a trigonal Sc2C (01-11)/cubic MgPd (100) junction was studied in ML-r2SCAN+rVV10 (remark: this method failed a lab check), where its W_sep equals 3.1 J/m².
the AlAs/Hg0.375Zn0.125Mg0.5S heterojunction, pseudomorphic on InP(001) was studied in ML-HSE06+SOC (remark: this method failed a lab check), where its VBO (AlAs − Hg0.375Zn0.125Mg0.5S) equals 1.0 eV.
BaNd2SiSe6 (P1) (at 300 K) was studied in ML-r2SCAN+rVV10, where its k_L (no isotope scattering) equals 0.8 W m-1 K-1.
Within ML-r2SCAN, PdAu6Zn2 (C2/m) is found to have a bulk modulus B_0 of 147 GPa.
a GaN channel with an amorphous Sc0.7Zr0.3O1.65 dielectric was studied in ML-r2SCAN with hybrid band edges (remark: a learned potential made the glass; this method failed a lab check), where its CBO (Sc0.7Zr0.3O1.65 − GaN) equals 1.6 eV.
Within ML-r2SCAN+rVV10, a (0001)-oriented surface of rhombohedral Sc2CaS4 (R-3m, #166) is found to have a valence band maximum below the vacuum level of 7.3 eV.
orthorhombic KNbB2O6 (Pmn21, #31) was studied in ML-r2SCAN+rVV10, where its bulk modulus B_0 equals 57 GPa.
Within ML-HSE06, triclinic manganese(II) hexafluorotitanate (P-1, #2) is found to have a predicted band gap of 3.5 eV.
AuCu on BAs(001) was studied in ML-r2SCAN with HSE06 band edges (remark: this method failed a lab check), where its electron injection barrier equals 1.3 eV.
amorphous La67Zr33 oxide was studied in ML-r2SCAN+rVV10 (remark: a learned potential made the glass), where its formation energy equals -3.7 eV/atom.
Within ML-r2SCAN+rVV10, amorphous Te45S35La20 (remark: a learned potential made the glass) is found to have a mass per unit volume of 5.2 g cm⁻³.
InGeSe3 (R-3) was studied in ML-HSE06+D3, where its predicted band gap equals 1.4 eV.